Surrogate-model predictions

{"formula": "2H-MoS2", "sg": "P63/mmc", "case": "Al on Mo's site next to Si on Mo's site", "xc": "ML-HSE06", "binding energy (positive if they attract) (Al_Mo(-1) + Si_Mo(-1) → Al_Mo–Si_Mo(-2)) [eV]": 0.27}